Estimates for ideal, clean interfaces

| crystal | method | remark | interfacial work of separation [J m-2] |
|---|---|---|---|
| orthorhombic LaInO3(001) on top of tetragonal CuInS2(101) | estimated r2SCAN+rVV10 | - | 1.33 |
| Bi(0001) on SrMoO3(110) | estimated r2SCAN+rVV10 | this method has passed no lab check, and failed one on pairs that react | 0.63 |
| orthorhombic AlGaN2(100) [wurtzite (11-20)] on top of rhombohedral MgPdF6(01-12) | estimated r2SCAN+rVV10 | - | 2.24 |
| CsCl-type LiTl(110) on top of orthorhombic Ca2Ge(001) | estimated r2SCAN+rVV10 | this method failed a lab check: work of separation | 0.94 |
| Pm-3m TiIr3(111) on Fm-3m LaSb(100) | estimated r2SCAN+rVV10 | - | 2.61 |
| hexagonal Ti(0001) on top of β-K2SO4(001) | estimated r2SCAN+rVV10 | this method failed a lab check: work of separation | 0.57 |
| rhombohedral Al4C3(0001) on top of orthorhombic BaPdS2(010) | estimated r2SCAN+rVV10 | - | 0.82 |
| orthorhombic RbO(001) on top of cubic SrS(100) | estimated r2SCAN+rVV10 | - | 0.19 |
| tetragonal TaAs(103) on top of TaN(10-11) [P-62m] | estimated r2SCAN+rVV10 | - | 2.15 |
| bcc K(111) on top of rhombohedral Sb2Te2Se(0001) | estimated r2SCAN+rVV10 | this method failed a lab check: work of separation | 0.79 |
| I4/mmm Sr4P2O(101) on F-43m GaSb(110) | estimated r2SCAN+rVV10 | - | 0.82 |
| Pm-3m TmAu(110) on R-3m MgCN2(01-12) | estimated r2SCAN+rVV10 | this method failed a lab check: work of separation | 1.04 |
| Pu2C3-type Y2C3(100) on top of orthorhombic FeB(210) | estimated r2SCAN+rVV10 | - | 2.5 |
| Fd-3m ZnGa2O4(110) on Pa-3 PtAs2(110) | estimated r2SCAN+rVV10 | - | 1.44 |
| rhombohedral Pd20Te7(11-20) on top of FeB-type ZrGe(001) | estimated r2SCAN+rVV10 | - | 2.72 |
| C15 MgCu2(110) on top of rock-salt HoN(100) | estimated r2SCAN+rVV10 | this method failed a lab check: work of separation | 1.83 |
| β′-TaRu(101) on top of tetragonal YSi2(103) | estimated r2SCAN+rVV10 | - | 3.41 |
| rhombohedral CsICl2(01-12) on top of cubic ZrO2(111) | estimated r2SCAN+rVV10 | - | 0.3 |
| cubic ScPd3(110) on top of cubic CoAl2O4(110) | estimated r2SCAN+rVV10 | this method failed a lab check: work of separation | 2.41 |
| trigonal SiTe2(0001) on top of tetragonal Sr3Ti2O7(001) | estimated r2SCAN+rVV10 | this method failed a lab check: work of separation | 0.4 |
| fcc Pt(110) on top of hexagonal TaS2(0001) | estimated r2SCAN+rVV10 | - | 2.16 |
| cubic ErSb(100) on top of β-Mo2N(001) | estimated r2SCAN+rVV10 | - | 2.72 |
| α-Ga(100) on top of orthorhombic Pt3Ge2(100) | estimated r2SCAN+rVV10 | - | 2.76 |
| AlB2-type YSi2(10-11) on top of perovskite LaRhO3(001) | estimated r2SCAN+rVV10 | this method failed a lab check: work of separation | 2.79 |
| tetragonal FeNi(001) on top of rhombohedral Bi(01-12) | estimated r2SCAN+rVV10 | - | 2.36 |
| L12 NbIr3(111) on top of orthorhombic RuB2(001) | estimated r2SCAN+rVV10 | - | 4.31 |
| 413 MAX phase AlTi4N3(0001) on top of monoclinic ZrTe3(001) | estimated r2SCAN+rVV10 | - | 2.38 |
| bcc K(100) on top of tetragonal ZrAl3(001) | estimated r2SCAN+rVV10 | - | 0.87 |
| monoclinic CuAl(11-2) on top of tetragonal CrO2(110) | estimated r2SCAN+rVV10 | - | 2.5 |
| hexagonal NdGa2(10-11) on top of MoSi2-type OsAl2(110) | estimated r2SCAN+rVV10 | this method failed a lab check: work of separation | 2.69 |
| monoclinic NbAs2(20-1) on top of cubic OsSi(110) | estimated r2SCAN+rVV10 | this method failed a lab check: work of separation | 2.53 |
| hexagonal Pt2Ge(11-21) on top of cubic Sc3InN(110) | estimated r2SCAN+rVV10 | - | 3.29 |